Rough figures, taken from calculations and perturbed at random

approximate HSE06 gives In_Sn–N_O in romarchite (SnO) a double acceptor level (-1/-2) below E_c of 0.51 eV.